Neural-network predictions for materials that may not exist (not simulated directly):

crystal	symmetry	system	theory	remark	result
MgCuIn	#189	-	ML-r2SCAN	-	G-modulus 32 GPa
SrCN2	#194	point defect V_N	ML-HSE06	further charges may be stable	transition level ε(-1/0) measured from the VBM 4.3 eV